Surrogate-model predictions for real and hypothetical materials (not calculations):

1. Hf0.59Si0.25Pb0.16O1.84 glass: ML-r2SCAN (remark: a learned potential made the glass) static dielectric constant 14.7
2. bilayer Au2Te3O10: ML-r2SCAN+rVV10 (remark: this method failed a lab check) work of separation 0.583 J/m²